Formula & Symmetry & Theory & G-modulus [GPa] \\
\hline
LiSr3Zn & Cm & ML-r2SCAN meta-GGA & 7.2 \\